Estimates for ideal, clean interfaces

{"formula": "LaGaO3(100)–La(111) interface", "xc": "ML-predicted r²SCAN+rVV10", "remark": "this method failed a lab check: a work of adhesion's change between two substrates", "work of separation [J m⁻²]": 2.4}
{"formula": "P-31c Ti6O(0001) on Pnnm CuSe2(101)", "xc": "ML-predicted r²SCAN+rVV10", "work of separation [J m⁻²]": 4.4}
{"formula": "MgAu(110) covered by InTe(100)", "xc": "ML-predicted r²SCAN+rVV10", "work of separation [J m⁻²]": 1.1}
{"formula": "TaN(10-10) [P-62m] covered by Ir3Si(001)", "xc": "ML-predicted r²SCAN+rVV10", "work of separation [J m⁻²]": 4.6}
{"formula": "Nb4AlC3(0001) covered by Bi4Se3(0001)", "xc": "ML-predicted r²SCAN+rVV10", "work of separation [J m⁻²]": 2.6}
{"formula": "NbIr(101) covered by YGe3(010)", "xc": "ML-predicted r²SCAN+rVV10", "work of separation [J m⁻²]": 3.8}
{"formula": "tetragonal BaTiO3(110) covered by trigonal SiO2(10-11)", "xc": "ML-predicted r²SCAN+rVV10", "work of separation [J m⁻²]": 2.7}
{"formula": "Pb(111) covered by TiSe2(0001)", "xc": "ML-predicted r²SCAN+rVV10", "work of separation [J m⁻²]": 0.7}
{"formula": "CuZn(110) on C(001) (diamond structure)", "xc": "ML-predicted r²SCAN+rVV10", "remark": "this method failed its lab check", "work of separation [J m⁻²]": 2.9}
{"formula": "ScTaO4(110) covered by TiGe2(111)", "xc": "ML-predicted r²SCAN+rVV10", "remark": "this method failed a lab check: work of separation", "work of separation [J m⁻²]": 0.6}
{"formula": "InNbO4(11-1) covered by Pb(100)", "xc": "ML-predicted r²SCAN+rVV10", "remark": "this method failed a lab check: work of separation", "work of separation [J m⁻²]": 0.5}
{"formula": "R3m InSe(0001) on F-43m BAs(110)", "xc": "ML-predicted r²SCAN+rVV10", "work of separation [J m⁻²]": 0.3}